compound	method	remark	electron barrier [eV]
monolayer BiOBr on PdTe2	ML-r2SCAN+rVV10 with HSE06 band edges	this method failed a lab check	-0.1
Ir(111)/rock salt-type KBr(110) interface	ML-r2SCAN+rVV10 with HSE06 band edges	-	2.8